Rough figures, taken from calculations and perturbed at random

compound; symmetry; system; functional; remark; result
ZnGaInO4; P2/m; complex of a vacant O site and an interstitial H atom, chemically ordered alloy; approximate HSE06; -; association energy (neutral defects, > 0 is attractive) 0.62 eV
ZrSiO4; I41/amd; N on O's site next to Y on Zr's site; approximate HSE06; "N_O–Y_Zr(+4) may not be converged; the host may rearrange around N_O–Y_Zr(+4); N_O(+5) can rearrange into a lower defect; N_O(+5) may not be converged; the host may rearrange around N_O(+5)"; association energy (N_O^+5 + Y_Zr^-1 ⇌ (N_O-Y_Zr)^+4, > 0 is attractive) 1.99 eV
beta-Ga2O3; C2/m; complex of a Be dopant on a Ga site and an In dopant on a Ga site; approximate HSE06; -; association energy (Be_Ga^-1 + In_Ga^0 ⇌ (Be_Ga-In_Ga)^-1, > 0 is attractive) 0.32 eV
diamond cubic Si; Fd-3m; N on Si's site next to a vacancy of Si; approximate HSE06; -; association energy (neutral defects, > 0 is attractive) 2.75 eV